Estimated by a model fitted to DFT

formula & functional & remark & work of separation [J/m^2] \\
\hline
P63/mmc Pm(0001) on P21/m HfTe3(001) & ML-estimated r2SCAN+rVV10 & - & 2.2 \\
cubic RuAl (100) covered by cubic TbAs (100) & ML-estimated r2SCAN+rVV10 & - & 4 \\
interface between Cr (110) and PtCoO$_2$ (11−20) & ML-estimated r2SCAN+rVV10 & this method has passed no lab check, and failed one on pairs that react & 3.9 \\
cubic KF (100) covered by orthorhombic BaAu$_2$P$_4$ (001) & ML-estimated r2SCAN+rVV10 & - & 0.2 \\
interface between Ga (010) and Ta$_2$O$_5$ (100) & ML-estimated r2SCAN+rVV10 & this method failed a lab check: a work of adhesion's change between two substrates & 0.7 \\
Zn(0001) on Si-ended Mo3Si(110) (A15 structure) & ML-estimated r2SCAN+rVV10 & this method has passed no lab check, and failed one on pairs that react & 1.9 \\
Pm-3m TbHg(100) on Pbcn BiVO4(010) & ML-estimated r2SCAN+rVV10 & this method failed a lab check: work of separation & 3.2 \\
trigonal Ta$_2$N (0001) covered by trigonal Ti$_6$O (0001) & ML-estimated r2SCAN+rVV10 & - & 6.6 \\